Approximate values from a learned model for materials that may not exist.

formula & symmetry & case & method & remark & result \\
\hline
KBaNbReO6 & F-43m & - & ML-HSE06 hybrid DFT & - & predicted E$_{gap}$ 0.98 eV \\
Ce3InC & Cmme & - & ML-DFT (PBEsol) & - & shear modulus 30.4 GPa \\
monoclinic ordered Ba$_{2}$CaAs$_{0.5}$P$_{1.5}$ & #12 & - & ML-r²SCAN and r²SCAN+rVV10 & - & static dielectric constant κ 18.2 \\
monoclinic LiSm$_{2}$IrO$_{6}$ & #8 & - & ML-r2SCAN meta-GGA & 4f levels left out & predicted E$_{gap}$ 0.33 eV \\
amorphous Mg46Al34Se20 oxide & - & - & an ML model of a learned potential & - & density (d) 3.22 g/cm³ \\
stack of two AuOI monolayers & - & - & ML-r²SCAN+rVV10 & this method failed a lab check & reversible work of separation per unit interface area 0.277 J/m2 \\
rhombohedral CaSn$_{2}$N$_{2}$ & #166 & Ca self-interstitial & ML-HSE06 hybrid DFT & further charges may be stable & donor level (0/+1) above E$_{v}$ 1.57 eV \\
orthorhombic copper indium disulfide (CuInS$_{2}$) & #62 & Zn-on-In substitution & ML-HSE06 hybrid DFT & further charges may be stable & acceptor level (−1/0) above E$_{v}$ 0.05 eV \\
KLiCeBr6 & P-31c & - & ML-r²SCAN and r²SCAN+rVV10 & - & clamped-ion dielectric permittivity ε(∞) 3.35 \\
Be2Sn2SbP3 & C2 & - & ML-r²SCAN+rVV10 & - & formation energy per atom -0.21 eV/atom \\
rhombohedral BaBe$_{8}$Ca$_{18}$O$_{27}$ & #166 & - & ML-G0W0 with spin-orbit coupling & - & predicted E$_{gap}$ 6.52 eV \\
hexagonal La$_{3}$BeInS$_{7}$ & #173 & - & ML-r2SCAN meta-GGA & without LO-TO splitting & highest optical phonon frequency at Γ 501 cm^-1 \\
orthorhombic trihafnium tetranitride (Hf$_{3}$N$_{4}$) & #62 & (1 0 0) surface & an ML model of the study of adsorption in HSE06+D4 (starting from r²SCAN's structures) & - & adsorption energy E$_{ads}$ of CO calculated using HSE06 with the D4 dispersion correction -1.38 eV \\
Sm/AlGaN$_{2}$(0001) & - & - & ML-r2SCAN meta-GGA & - & interfacial energy per unit area (γ$_{int}$) -1.17 J/m2 \\
a-La$_{0.6}$Y$_{0.4}$O$_{1.5}$ deposited on GaN & - & - & ML-r²SCAN with hybrid band edges & a learned potential made the glass; this method failed a lab check & electron tunneling barrier 1.61 eV \\
Cu(111)–CaZrO$_{3}$(001) (orthorhombic perovskite structure) interface & - & - & ML-r²SCAN+rVV10 & this method failed a lab check & interfacial cleavage energy 1.10 J/m2 \\
hexagonal elemental magnesium (Mg) & #194 & single gallium impurity atom & ML-r2SCAN meta-GGA & - & dissolution energy from the elemental solute -0.26 eV \\
glassy Hf$_{0.78}$Ta$_{0.13}$Zr$_{0.09}$O$_{2.06}$ & - & - & ML-r²SCAN+rVV10 & a learned potential made the glass & formation energy per atom -3.63 eV/atom \\
ZnIn2Se4 & I-42m & - & ML-r2SCAN meta-GGA & - & CBM effective mass 0.145 m₀ \\
hexagonal Ta$_{8}$Si$_{3}$B$_{12}$(30-31) surface & #189 & - & ML-r2SCAN meta-GGA & - & workfunction 4.38 eV \\
AlCu2Mo12Pt6 & Aem2 & - & ML-r2SCAN meta-GGA & - & predicted E$_{gap}$ 0.00 eV \\
junction between InP$_{0.0625}$Sb$_{0.9375}$ and In$_{0.375}$Al$_{0.625}$As (substrate: Al$_{0.25}$Ga$_{0.75}$Sb(110)) & - & - & ML-HSE06 with spin–orbit coupling & this method failed a lab check & CBO (In$_{0.375}$Al$_{0.625}$As relative to InP$_{0.0625}$Sb$_{0.9375}$) -0.21 eV \\
Cu(001)–CaWO$_{4}$(001) (scheelite structure) interface & - & - & ML-r²SCAN+rVV10 with HSE06 band edges & - & n-SBH 1.06 eV \\
amorphous gallium-germanium-tellurium-selenium (12 at.% Ga, 31 at.% Ge, 13 at.% Te and 44 at.% Se) & - & - & ML-r2SCAN meta-GGA & a learned potential made the glass & static relative permittivity 16.8 \\
Hf3Mg3Sc2Pb2 & Cmmm & - & ML-r2SCAN meta-GGA & - & formation energy per atom -0.17 eV/atom \\
Sr4Sn3Ge(BO3)8 & R-3 & - & ML-r2SCAN meta-GGA & without LO-TO splitting & highest optical phonon frequency at Γ 1364 cm^-1 \\
tetragonal Sm$_{2}$Ni$_{2}$In & #127 & - & ML-r2SCAN meta-GGA & - & bulk modulus 83 GPa \\
InSb3O6 & P21/c & (100) surface & ML-r²SCAN+rVV10 & - & ionisation energy 5.88 eV \\
junction between Al$_{0.5}$Ga$_{0.5}$As$_{0.4375}$Sb$_{0.5625}$ and Hg$_{0.375}$Zn$_{0.625}$Se (substrate: InP(001)) & - & - & ML-HSE06 with spin–orbit coupling & this method failed a lab check & CBO (Hg$_{0.375}$Zn$_{0.625}$Se relative to Al$_{0.5}$Ga$_{0.5}$As$_{0.4375}$Sb$_{0.5625}$) -1.11 eV \\
monoclinic ZnSb$_{10}$W & #12 & - & ML-r2SCAN meta-GGA & - & predicted E$_{gap}$ 0.00 eV \\
amorphous germanium-tellurium-selenium (10 at.% Ge, 8 at.% Te and 82 at.% Se) & - & - & ML-r2SCAN meta-GGA & a learned potential made the glass & static relative permittivity 9.8 \\
monoclinic La$_{3}$CTe & #11 & - & ML-DFT (PBEsol) & - & intrinsic resistivity at 300 K 177 μΩ-cm \\